Se-Sb-As glass (35 at.% Sb and 23 at.% As, balance Se); ML-DFT-HSE06 (remark: a learned potential made the glass); predicted bandgap energy with band tails omitted 1.65 eV
orthorhombic Cu₂HgAs₂Pd₂O₁₂ (#58); ML-r2SCAN+rVV10; formation energy from the elements -0.86 eV atom⁻¹
amorphous Si74P19Nb7 oxide; ML-r2SCAN+rVV10 (remark: a learned potential made the glass); elastic modulus 61 GPa
triclinic TiMg₇Ge₈As₄P₁₂ (#1); ML-DFT-HSE06; formation energy from the elements -0.35 eV atom⁻¹